ML-r2SCAN with HSE06 band edges predicts that an Y monovacancy in yttria [P-3m1] (in the growth environment that most promotes this defect) (remark: further charges may be stable) has an E_form (EF at midgap) of 0.53 eV.

ML-r2SCAN+rVV10 with HSE06 band edges predicts that Li replacing Cd in CdAl2Te4 [I-4] (in the growth environment that most promotes this defect) (remark: further charges may be stable) has an E_form (EF at midgap) of -0.06 eV.

an ML model of the study of a defect (r2SCAN, against HSE06's band edges) gives a H interstitial in Ca2Zn2As2Te [R-3m] (remark: further charges may be stable) a defect formation energy E_f (EF at midgap, most favorable chemical potentials) of 1.60 eV.

ML-r2SCAN with HSE06 band edges gives Ti replacing Nb in Ba2GaNbO6 [Fm-3m] (in the growth environment that most promotes this defect) (remark: further charges may be stable) an E_form (EF at midgap) of -0.73 eV.

ML-r2SCAN with HSE06 band edges predicts that Sc replacing Na in sodium metaphosphate [P-1] (in the growth environment that most promotes this defect) (remark: further charges may be stable) has an E_form (EF at midgap) of 1.55 eV.

ML-r2SCAN with HSE06 band edges predicts that antisite Hf on the Zr sublattice in Hf3ZrO8 [P-4m2] (in the growth environment that most promotes this defect) (remark: further charges may be stable) has an E_form (EF at midgap) of -0.20 eV.

an ML model of the study of a defect (r2SCAN, against HSE06's band edges, with one trapped carrier's self-interaction removed) gives Fe on Ga's site in LiAgGa2O4 [P-3m1] (remark: further charges may be stable) a defect formation energy E_f (EF at midgap, most favorable chemical potentials) of 0.31 eV.

an ML model of the study of a defect (r2SCAN, against HSE06's band edges, with one trapped carrier's self-interaction removed) predicts that Pt replacing Mg in Mg6NiO8 [Fm-3m] (remark: further charges may be stable) has a defect formation energy E_f (EF at midgap, most favorable chemical potentials) of 1.46 eV.

an ML model of the study of a defect (r2SCAN+rVV10, against HSE06's band edges) predicts that interstitial Ni in InAs [P63mc] (remark: further charges may be stable) has a defect formation energy E_f (EF at midgap, most favorable chemical potentials) of 1.67 eV.

ML-r2SCAN+rVV10 with HSE06 band edges gives a Sr monovacancy in SrAs [P-62m] (in the growth environment that most promotes this defect) (remark: further charges may be stable) an E_form (EF at midgap) of 2.34 eV.

an ML model of the study of a defect (r2SCAN, against HSE06's band edges) gives N replacing O in Hf2O2SeS [P2_1] (remark: further charges may be stable) a defect formation energy E_f (EF at midgap, most favorable chemical potentials) of 0.36 eV.

ML-r2SCAN with HSE06 band edges gives F on O's site in Lu2Sn2O7 [Fd-3m] (in the growth that favours it most) (remark: further charges may be stable) an E_form (EF at midgap) of -0.09 eV.